Q: What does ML-r²SCAN with HSE06's shift give for glassy Si0.75B0.25OxNy (N/(N+O) = 0.42) (remark: a learned potential made the glass; this method failed a lab check)?
A: The predicted E_Tauc is 5.22 eV.

Task: estimate the ML-HSE06 with spin–orbit coupling result for In0.375Al0.4375Ga0.1875As0.3125Sb0.6875/GaSb on Al0.625Ga0.375Sb(001) (remark: this method failed a lab check).
Answer: VBO (In0.375Al0.4375Ga0.1875As0.3125Sb0.6875 − GaSb) -0.33 eV